Surrogate-model predictions

We ran ML-r²SCAN+rVV10 on Pd3S(001)/CsHgF3(110) (remark: this method failed a lab check: work of separation) and found that its work of separation W_sep is 1.1 J/m^2.